Output of a DFT surrogate (not simulated directly):

zinc metasilicate in C2/c, B substitutional on Si (BSi) | ML-r2SCAN with HSE06 band edges (remark: further charges may be stable) | transition level above valence band (0/-1): 1.77 eV
SrMn2CdTe2O12 in R3m, Mn vacancy (VMn) | ML-HSE (remark: further charges may be stable) | transition level above valence band (0/-1): 1.59 eV